{"formula": "amorphous Sb50Hf50", "xc": "ML-r2SCAN+rVV10", "remark": "a learned potential made the glass", "E [GPa]": 77}
{"formula": "amorphous Ta77N23 (at.%, 2.586 g/cm3)", "xc": "ML-r2SCAN+rVV10", "remark": "a learned potential made the glass", "E [GPa]": 251}
{"formula": "amorphous Zn52Sn36W12 oxide", "xc": "ML-r2SCAN+rVV10", "remark": "a learned potential made the glass", "E [GPa]": 100}
{"formula": "Fe61Hf9B30 glass (at.%)", "xc": "ML-DFT (r2SCAN)", "remark": "a learned potential made the glass; the modulus is about 15% above a fully relaxed glass's", "E [GPa]": 188}
{"formula": "amorphous ZnO-Ga2O3-In2O3 (molar ratio 84.4:8.1:7.5)", "xc": "ML-r2SCAN+rVV10", "remark": "a learned potential made the glass", "E [GPa]": 95}
{"formula": "amorphous B75Ti25", "xc": "ML-DFT (r2SCAN)", "remark": "a learned potential made the glass; the modulus is about 15% above a fully relaxed glass's", "E [GPa]": 271}
{"formula": "amorphous Ag33Ge29S38 (at.%)", "xc": "ML-r2SCAN+rVV10", "remark": "a learned potential made the glass", "E [GPa]": 43.9}
{"formula": "amorphous HfO2–TiO2–La2O3 (94.9 mol% HfO2, 4 mol% TiO2, 1 mol% La2O3)", "xc": "ML-r2SCAN+rVV10", "remark": "a learned potential made the glass", "E [GPa]": 148}
{"formula": "amorphous W54B34Nb7Mo5", "xc": "ML-DFT (r2SCAN)", "remark": "a learned potential made the glass; the modulus is about 15% above a fully relaxed glass's", "E [GPa]": 286}
{"formula": "amorphous HfO2–Ta2O5–ZrO2 (77.8 mol% HfO2, 8.1 mol% Ta2O5, 14.1 mol% ZrO2)", "xc": "ML-r2SCAN+rVV10", "remark": "a learned potential made the glass", "E [GPa]": 142}
{"formula": "amorphous SiO2–ZrO2–CaO–B2O3 (47.6 mol% SiO2, 26.5 mol% ZrO2, 20.1 mol% CaO, 5.8 mol% B2O3)", "xc": "ML-r2SCAN+rVV10", "remark": "a learned potential made the glass", "E [GPa]": 75}
{"formula": "amorphous Ba50Si39Zr11 oxide", "xc": "ML-r2SCAN+rVV10", "remark": "a learned potential made the glass", "E [GPa]": 54}
{"formula": "amorphous SiO2–Al2O3–Nb2O5–Na2O (69.3 mol% SiO2, 17.6 mol% Al2O3, 8.5 mol% Nb2O5, 4.6 mol% Na2O)", "xc": "ML-r2SCAN+rVV10", "remark": "a learned potential made the glass", "E [GPa]": 69}
{"formula": "Sn70W30 glass", "xc": "ML-r2SCAN+rVV10", "remark": "a learned potential made the glass", "E [GPa]": 66}
{"formula": "amorphous Zr0.68Sr0.32O0.7N0.65", "xc": "ML-r2SCAN+rVV10", "remark": "a learned potential made the glass", "E [GPa]": 98}
{"formula": "amorphous Ta56Si44 at 2.589 g/cm³", "xc": "ML-r2SCAN+rVV10", "remark": "a learned potential made the glass", "E [GPa]": 226}
{"formula": "amorphous Nb23Sb50Se27 (at.%)", "xc": "ML-r2SCAN+rVV10", "remark": "a learned potential made the glass", "E [GPa]": 41.6}
{"formula": "amorphous Mg42Si36B13Y9 oxide", "xc": "ML-r2SCAN+rVV10", "remark": "a learned potential made the glass", "E [GPa]": 93}
{"formula": "amorphous Fe74W26 oxide", "xc": "ML-r2SCAN+rVV10", "remark": "a learned potential made the glass", "E [GPa]": 65}
{"formula": "amorphous HfO2–SiO2–Nb2O5 (46.1 mol% HfO2, 41.6 mol% SiO2, 12.4 mol% Nb2O5)", "xc": "ML-r2SCAN+rVV10", "remark": "a learned potential made the glass", "E [GPa]": 87}
{"formula": "Zr68Nb26Si6 glass (at.%)", "xc": "ML-DFT (r2SCAN)", "remark": "a learned potential made the glass; the modulus is about 15% above a fully relaxed glass's", "E [GPa]": 78}
{"formula": "amorphous Al2O3–HfO2–Ta2O5–TiO2 (37.5 mol% Al2O3, 44.1 mol% HfO2, 9.6 mol% Ta2O5, 8.8 mol% TiO2)", "xc": "ML-r2SCAN+rVV10", "remark": "a learned potential made the glass", "E [GPa]": 143}
{"formula": "amorphous Bi2O3–ZrO2 (38.9 mol% Bi2O3, 61.1 mol% ZrO2)", "xc": "ML-r2SCAN+rVV10", "remark": "a learned potential made the glass", "E [GPa]": 71}
{"formula": "Zn67Nb33 glass (at.%, 2.255 g/cm3)", "xc": "ML-r2SCAN+rVV10", "remark": "a learned potential made the glass", "E [GPa]": 121}
{"formula": "amorphous Ti51Hf39Nb10 oxide", "xc": "ML-r2SCAN+rVV10", "remark": "a learned potential made the glass", "E [GPa]": 128}
{"formula": "Mo62Zr22Co16 glass (at.%)", "xc": "ML-DFT (r2SCAN)", "remark": "a learned potential made the glass; the modulus is about 15% above a fully relaxed glass's", "E [GPa]": 122}
{"formula": "amorphous Ni28Ti40Si19Cu13", "xc": "ML-DFT (r2SCAN)", "remark": "a learned potential made the glass; the modulus is about 15% above a fully relaxed glass's", "E [GPa]": 134}
{"formula": "amorphous Ge36Si60Sb4 (at.%)", "xc": "ML-r2SCAN+rVV10", "remark": "a learned potential made the glass", "E [GPa]": 94}
{"formula": "amorphous Ta2O5–P2O5–SiO2 (61.1 mol% Ta2O5, 15.9 mol% P2O5, 23 mol% SiO2)", "xc": "ML-r2SCAN+rVV10", "remark": "a learned potential made the glass", "E [GPa]": 78}
{"formula": "amorphous Zr27As32Te18Se23 (at.%)", "xc": "ML-r2SCAN+rVV10", "remark": "a learned potential made the glass", "E [GPa]": 38.4}
{"formula": "Co79Hf15Zr6 glass (at.%)", "xc": "ML-DFT (r2SCAN)", "remark": "a learned potential made the glass; the modulus is about 15% above a fully relaxed glass's", "E [GPa]": 141}
{"formula": "amorphous Hf10In8Te82 (at.%)", "xc": "ML-r2SCAN+rVV10", "remark": "a learned potential made the glass", "E [GPa]": 22.5}